formula	symmetry	method	predicted band gap [eV]
RuIr2Ga3	Cmmm	ML-DFT-r2SCAN	0.0
YZr6Ge4B6Ru7	Pmm2	ML-DFT-r2SCAN	0.0
Cs4V2O3(SO4)4	P-1	ML-DFT-r2SCAN	2.4
Zn5CN2	Cmcm	ML-r²SCAN+rVV10	0.0